Neural-network predictions for possibly hypothetical materials.

Calculations on Hf<sub>3</sub>La<sub>5</sub> (Cmmm, no. 65) with ML-r²SCAN yield an ω<sub>p</sub> of 3.31 eV.
With ML-r²SCAN, we obtain for Sr<sub>2</sub>Tl<sub>6</sub>Zn<sub>3</sub> (P-62m, no. 189) an ω<sub>p</sub> of 3.56 eV.